Estimated by a model fitted to DFT

| Crystal | Method | Work of separation [J/m²] |
|---|---|---|
| Ta(110) [Im-3m]/Nb21S8(110) [I4/m] | ML-predicted r²SCAN+rVV10 | 4.29 |
| R-3c Zr3O(0001) on R3m NiS(11-20) | ML-predicted r²SCAN+rVV10 | 4.04 |